Estimated by a model fitted to DFT

Compound  Symmetry  Case  Functional  Remark  Result
alpha-quartz SiO2  -  P incorporated on the O sublattice neighboring Mg incorporated on the Si sublattice  surrogate HSE06  shallow levels aren't counted  (1+/3+) thermodynamic transition level above the valence band edge 1.87 eV
monoclinic HfO2  -  Ta incorporated on the Hf sublattice neighboring Mo incorporated on the Hf sublattice  ML-estimated HSE06  shallow levels aren't counted  (2−/1−) thermodynamic transition level above the valence band edge 5.32 eV
alpha-Al2O3  #167  Y incorporated on the Al sublattice neighboring Li incorporated on the Al sublattice  ML-predicted HSE06  shallow levels aren't counted  (2−/1−) thermodynamic transition level above the valence band edge 1.76 eV
Si  -  Pd substitutional neighboring a Ga substitutional  ML-HSE06  shallow levels aren't counted  (0/1+) thermodynamic transition level above the valence band edge 0.45 eV
3C-SiC  -  Ta incorporated on the Si sublattice neighboring P incorporated on the Si sublattice  ML-HSE06  shallow levels aren't counted  (1+/2+) thermodynamic transition level above the valence band edge 2.02 eV